Output of a DFT surrogate for materials that may not exist (not calculations)

Compound; Symmetry; Theory; Linear birefringence
La3BeBiS7; P63; ML-r2SCAN and HSE06; 0.04
CaInF5; C2/c; ML-hybrid DFT (HSE06); 0.02
NaIn(IO3)4; P-1; ML-r2SCAN and r2SCAN+rVV10; 0.17
CsAs(PO4)2; C2/m; ML-hybrid DFT (HSE06); 0.06
ZnSnSbP; Cc; ML-DFT (r2SCAN); 0.30
Cr3Fe3Ag2F18; Pc; ML-hybrid DFT (HSE06); 0.03
ordered Ta0.5Nb0.5TiBiO6; P-1; ML-DFT (r2SCAN); 0.09
Bi2V2O7; P-1; ML-hybrid DFT (HSE06); 0.18
AgMg2GaSe4; I-42m; ML-DFT (r2SCAN); 0.05
BaAl2S4; Cccm; ML-r2SCAN and HSE06; 0.09
Y4Sc4S9O3; C2/c; ML-HSE06, of the electrons alone, at long wavelengths; 0.09
PbHfO4; R3m; ML-hybrid DFT (HSE06); 0.10
GeCuCoF6; C2; ML-r2SCAN+U and HSE06; 0.08
Al4Bi6O15; R3; ML-DFT (r2SCAN); 0.05
BaCa4O5; Pmma; ML-r2SCANh, of the electrons alone, at long wavelengths; 0.02
Sc4N2Te2Se; C2/m; ML-r2SCAN and r2SCAN+rVV10; 0.38
MgZnCd4Te2S4; P21; ML-r2SCAN and r2SCAN+rVV10; 0.03
CdGa10O16; R3m; ML-hybrid DFT (HSE06); 0.02
Al3Te3At; C2/m; ML-hybrid DFT (HSE06); 0.22
Ba2Sr3Se3O14; Cmce; ML-hybrid DFT (HSE06); 0.03
KRbGdNbO5; R-3; ML-hybrid DFT (HSE06); 0.10
Ca8Zr3Si3O20; I4/mmm; ML-r2SCAN, of the electrons alone, at long wavelengths; 0.02
Rb2TiSi6O15; P-1; ML-DFT (r2SCAN); 0.04
CdGeSbP; I212121; ML-DFT (r2SCAN); 0.17
La2Y2Te2SN2; Pm; ML-hybrid DFT (HSE06); 0.14
Sr2BiNbO6; P63/mmc; ML-r2SCAN+U and PBEsol+U; 0.09
RbSeF5; C2/c; ML-r2SCAN+U and HSE06; 0.09
Na4La14RuS7O39; C2/c; ML-hybrid DFT (HSE06); 0.04
LiAsN2; I-42d; ML-hybrid DFT (HSE06); 0.03
C15H22O3; Cmcm; ML-hybrid DFT (HSE06); 0.13
NaTl2MoF6; Fm-3m; ML-r2SCAN+U and HSE06; 0.00
NbOI3; C2; ML-r2SCAN and r2SCAN+rVV10; 0.37